Properties predicted by machine learning

ML-r²SCAN+rVV10 with HSE06 band edges predicts that Te-site Br in CaBa2Te3 in P-3m1, no. 164 (remark: further charges may be stable) has a transition level above valence band (+1/0) of 2.1 eV. ML-r²SCAN with HSE06 band edges predicts that Si-site Ni in Ge3SiO8 in P21/c, no. 14 (remark: further charges may be stable) has a transition level above valence band (+1/0) of 0.5 eV.